Predictions of a model fitted to DFT for real and hypothetical materials (not calculations)

Calculations on the In₀.₄₃₇₅Ga₀.₅₆₂₅As₀.₄₃₇₅Sb₀.₅₆₂₅/InGaAs (In content 75%) interface on a (001) In₀.₁₈₇₅Ga₀.₈₁₂₅Sb substrate with ML-HSE06 with spin–orbit coupling yield a predicted E_g(In₀.₇₅Ga₀.₂₅As) of 0.186 eV.
Calculations on the In₀.₄₃₇₅Al₀.₄₃₇₅Ga₀.₁₂₅Sb/InAlSb (In content 25%) interface on a (001) GaSb substrate with ML-HSE06 with spin–orbit coupling yield a predicted E_g(In₀.₂₅Al₀.₇₅Sb) of 1.26 eV.
Calculations on the Ge/In₀.₃₁₂₅Ga₀.₆₈₇₅As₀.₃₁₂₅P₀.₆₈₇₅ interface on a (001) AlAs₀.₈₇₅P₀.₁₂₅ substrate with ML-HSE06 with spin–orbit coupling yield a predicted E_g(In₀.₃₁₂₅Ga₀.₆₈₇₅As₀.₃₁₂₅P₀.₆₈₇₅) of 1.66 eV.
Calculations on the SiGe (Ge content 59.375%)/Ge interface on a (001) Si substrate with ML-HSE06 with spin–orbit coupling yield a predicted E_g(Ge) of 0.463 eV.
With ML-HSE06 with spin–orbit coupling, we obtain for In0.125Al0.875As0.375P0.625/In0.25Al0.75As0.6875Sb0.3125 on InAs0.5625P0.4375(001) a predicted E_g(In₀.₂₅Al₀.₇₅As₀.₆₈₇₅Sb₀.₃₁₂₅) of 1.44 eV.
Calculations on Ge/Si0.21875Ge0.75Sn0.03125 on GaAs(110) with ML-HSE06 with spin–orbit coupling yield a predicted E_g(Si₀.₂₁₈₇₅Ge₀.₇₅Sn₀.₀₃₁₂₅) of 0.80 eV.
With ML-HSE06 with spin–orbit coupling, we obtain for Si0.59375Ge0.40625/Si0.25Ge0.75 on Ge(001) a predicted E_g(Si₀.₂₅Ge₀.₇₅) of 0.79 eV.
With ML-HSE06 with spin–orbit coupling, we obtain for Si0.1875Ge0.8125/Si0.34375Ge0.65625 on Ge(110) a predicted E_g(Si₀.₃₄₃₇₅Ge₀.₆₅₆₂₅) of 0.89 eV.
Calculations on InAs0.9375Sb0.0625/In0.0625Al0.9375Sb on InAs(110) with ML-HSE06 with spin–orbit coupling yield a predicted E_g(In₀.₀₆₂₅Al₀.₉₃₇₅Sb) of 1.27 eV.
Calculations on the In₀.₆₂₅Al₀.₀₆₂₅Ga₀.₃₁₂₅As₀.₈₁₂₅Sb₀.₁₈₇₅/AlAsSb (Sb content 43.75%) interface on a (001) GaAs substrate with ML-HSE06 with spin–orbit coupling yield a predicted E_g(AlAs₀.₅₆₂₅Sb₀.₄₃₇₅) of 1.20 eV.
With ML-HSE06 with spin–orbit coupling, we obtain for In0.0625Al0.9375Sb/Al0.6875Ga0.3125As0.625Sb0.375 on GaSb(001) a predicted E_g(Al₀.₆₈₇₅Ga₀.₃₁₂₅As₀.₆₂₅Sb₀.₃₇₅) of 1.03 eV.
Calculations on the Cd₀.₄₃₇₅Mg₀.₅₆₂₅S₀.₄₃₇₅Se₀.₅₆₂₅/Zn₀.₁₂₅Cd₀.₂₅Mg₀.₆₂₅Se interface on a (001) ZnTe substrate with ML-HSE06 with spin–orbit coupling yield a predicted E_g(Zn₀.₁₂₅Cd₀.₂₅Mg₀.₆₂₅Se) of 2.59 eV.
With ML-HSE06 with spin–orbit coupling, we obtain for the Al₀.₆₂₅Ga₀.₃₇₅As₀.₃₁₂₅P₀.₆₈₇₅/In₀.₈₇₅Ga₀.₁₂₅As₀.₀₆₂₅P₀.₉₃₇₅ interface on a (110) GaAs substrate a predicted E_g(In₀.₈₇₅Ga₀.₁₂₅As₀.₀₆₂₅P₀.₉₃₇₅) of 1.42 eV.
With ML-HSE06 with spin–orbit coupling, we obtain for the SiGe (Ge content 25%)/SiGe (Ge content 40.625%) interface on a (001) Ge₀.₉Sn₀.₁ substrate a predicted E_g(Si₀.₅₉₃₇₅Ge₀.₄₀₆₂₅) of 0.405 eV.
Calculations on the ZnCdSe (Zn content 31.25%)/In₀.₉₃₇₅Ga₀.₀₆₂₅As₀.₃₁₂₅P₀.₆₈₇₅ interface on a (001) InP substrate with ML-HSE06 with spin–orbit coupling yield a predicted E_g(In₀.₉₃₇₅Ga₀.₀₆₂₅As₀.₃₁₂₅P₀.₆₈₇₅) of 1.04 eV.
Calculations on the InGaAs (In content 12.5%)/InGaP (In content 50%) interface on a (001) Al₀.₀₆₂₅Ga₀.₉₃₇₅As₀.₄₃₇₅P₀.₅₆₂₅ substrate with ML-HSE06 with spin–orbit coupling yield a predicted E_g(In₀.₅Ga₀.₅P) of 1.98 eV.
Calculations on the AlGaN (Al content 18.75%)/In₀.₁₂₅Al₀.₃₇₅Ga₀.₅N interface on a (101̄0) GaN substrate with ML-HSE06 with spin–orbit coupling yield a predicted E_g(In₀.₁₂₅Al₀.₃₇₅Ga₀.₅N) of 3.39 eV.
Calculations on InP/Al0.6875Ga0.3125Sb on GaAs(001) with ML-HSE06 with spin–orbit coupling yield a predicted E_g(Al₀.₆₈₇₅Ga₀.₃₁₂₅Sb) of 0.66 eV.
With ML-HSE06 with spin–orbit coupling, we obtain for the InAlP (In content 18.75%)/Si interface on a (110) Si₀.₅Ge₀.₅ substrate a predicted E_g(Si) of 1.07 eV.
Calculations on the AlSb/In₀.₁₈₇₅Al₀.₈₁₂₅As₀.₂₅Sb₀.₇₅ interface on a (001) GaSb substrate with ML-HSE06 with spin–orbit coupling yield a predicted E_g(In₀.₁₈₇₅Al₀.₈₁₂₅As₀.₂₅Sb₀.₇₅) of 1.45 eV.
With ML-HSE06 with spin–orbit coupling, we obtain for the GeSn (Sn content 3.125%)/AlAs interface on a (001) Si₀.₇₅Ge₀.₂₅ substrate a predicted E_g(AlAs) of 1.62 eV.
Calculations on the In₀.₈₁₂₅Al₀.₀₆₂₅Ga₀.₁₂₅As/Hg₀.₄₃₇₅Cd₀.₅₆₂₅S₀.₅₆₂₅Se₀.₄₃₇₅ interface on a (001) GaSb substrate with ML-HSE06 with spin–orbit coupling yield a predicted E_g(Hg₀.₄₃₇₅Cd₀.₅₆₂₅S₀.₅₆₂₅Se₀.₄₃₇₅) of 0.84 eV.
Calculations on the Ge/In₀.₆₂₅Ga₀.₃₇₅As₀.₇₅Sb₀.₂₅ interface on a (001) GaAs substrate with ML-HSE06 with spin–orbit coupling yield a predicted E_g(In₀.₆₂₅Ga₀.₃₇₅As₀.₇₅Sb₀.₂₅) of 0.277 eV.
With ML-HSE06 with spin–orbit coupling, we obtain for the Al₀.₁₂₅Ga₀.₈₇₅As₀.₃₇₅P₀.₆₂₅/AlGaAs (Al content 68.75%) interface on a (001) GaAs substrate a predicted E_g(Al₀.₆₈₇₅Ga₀.₃₁₂₅As) of 1.96 eV.